Al3Re on amorphous SiO2
functional: ML-r²SCAN
remark: a learned potential made the glass; this method failed a lab check
EWF: 3.90 eV

crystalline Be3Cr/a-Al2O3, with 4.5 interfacial O atoms per nm²
functional: ML-r²SCAN
remark: a learned potential made the glass; this method failed a lab check
EWF: 4.02 eV

CoNi/a-HfO2, with 7 interfacial O atoms per nm²
functional: ML-r²SCAN
remark: a learned potential made the glass; this method failed a lab check
EWF: 5.49 eV

Cu3Tc on amorphous Al2O3
functional: ML-r²SCAN
remark: a learned potential made the glass; this method failed a lab check
EWF: 4.10 eV

ReRh/a-ZrO2
functional: ML-r²SCAN
remark: a learned potential made the glass; this method failed a lab check
EWF: 4.50 eV

Mo3La on amorphous HfO2
functional: ML-r²SCAN
remark: a learned potential made the glass; this method failed a lab check
EWF: 3.35 eV

Mo3Be on amorphous HfO2
functional: ML-r²SCAN
remark: a learned potential made the glass; this method failed a lab check
EWF: 3.84 eV

crystalline ZrAlN2/a-ZrO2, with 4.5 interfacial O atoms per nm²
functional: ML-r²SCAN
remark: a learned potential made the glass; this method failed a lab check
EWF: 3.71 eV